In0.5625Ga0.4375As0.875P0.125/Ge1−xSnx (x = 0.03125) heterojunction, coherently strained to (001)-oriented GaAs | ML-HSE06 with spin–orbit coupling (remark: this method failed a lab check) | hole barrier from the first layer into the second -0.5 eV
Ir(001) in contact with corundum-structured Ga2O3(0001) | ML-r2SCAN+rVV10 (remark: this method failed a lab check) | work of separation 1.6 J/m²
MgCu6Ge2 (P4/mmm) | ML-DFT-r2SCAN | formation energy 0.0 eV/atom
Ca2MgSO6 (P21/c) | ML-r2SCAN+U and HSE06 | static dielectric constant 13
La0.5Bi0.5Al0.25Sc0.75O3/LaScO3 heterojunction, coherently strained to (001)-oriented LaAl0.25Sc0.75O3 | an ML model of a dielectric-dependent hybrid with spin–orbit coupling (remark: this method failed a lab check) | hole barrier from the first layer into the second 0.8 eV
monolayer WSSe (Se side down) on Os(0001) | ML-r2SCAN+rVV10 with HSE06 band edges (remark: this method failed a lab check) | electron barrier 1.0 eV
Pu2NpLi3S6 (C2/m, monoclinic) | ML-DFT-r2SCAN | formation energy -1.9 eV/atom
ZrBi2CaS6 (C2/m, monoclinic), (223) surface plane | ML-DFT-r2SCAN | ionization energy 5.9 eV
SrRuB2O6 (P6322, hexagonal), (0001) surface plane | ML-DFT-r2SCAN | surface energy 1.0 J/m2
Rb3U2PuTe6 (C2/m) | ML-r2SCAN+rVV10 | estimated band gap 0.2 eV
P-3m1 MgO2H2(0001) on P-421m BaS3(100) | ML-r2SCAN+rVV10 with HSE06 band edges | valence offset (film less substrate) -0.5 eV
Ca3AlSiAu3 (R3, rhombohedral) | ML-DFT-r2SCAN | shear modulus 27 GPa
amorphous Sr0.9Hf0.1O1.1 on GaN | ML-r2SCAN with hybrid band edges (remark: a learned potential made the glass; this method failed a lab check) | electron barrier 1.2 eV
Cu3TaS4(110)/SrTiN2(001) heterostructure | ML-r2SCAN+rVV10 with HSE06 band edges | valence offset (film less substrate) -1.1 eV
CuBaSb2 (P4/nmm, tetragonal) | ML-r2SCAN+rVV10 | bulk modulus 48 GPa
GdBa2O4 (Pbam, orthorhombic), single Gd ↔ Ba site swap, charge: 0 | ML-DFT-r2SCAN | energy to exchange two nearby atoms 0.9 eV
Ag6IF5 (C2/m, monoclinic) | ML-DFT-r2SCAN | mean electron effective mass 0.3 m_e
Fe2Sn2TeSe2S (Ima2) | ML-r2SCAN+rVV10 | shear modulus 21 GPa
Sn2TeS (P21/m, monoclinic), temperature: 300 | ML-r2SCAN+rVV10 | mean lattice thermal conductivity with one isotope of each element at 300 K by the Boltzmann equation in r2SCAN 1.1 W/(m K)
GaBe3CuO5 (P3m1, trigonal) | ML-DFT-r2SCAN | mean electron effective mass 0.6 m_e
LiNaNH (Pnma, orthorhombic), temperature: 300 | ML-DFT-r2SCAN | mean lattice thermal conductivity with one isotope of each element at 300 K by the Boltzmann equation in r2SCAN 3 W/(m K)
Cu5(NH3)4(CN)6 (P21/c, monoclinic) | ML-r2SCAN+rVV10 | shear modulus 10 GPa
SnPdSr2O6 (P21/c, monoclinic), at T = 300 K | ML-DFT-r2SCAN | isotopically pure lattice thermal conductivity 4 W/(m K)
Zn6Ga6La (Immm, orthorhombic) | ML-DFT-r2SCAN | plasma frequency 6.0 eV